The ML-estimated polycrystalline Poisson's ratio associated with MnSi2 is 0.12. The ML-estimated enthalpy of formation associated with Ag3Ni is 0.09 eV/atom. The ML-estimated thermal conductivity associated with I-42d BeSnAs2 is 0.073 W/(cm K). The ML-estimated Young modulus associated with VCo2 is 280 GPa.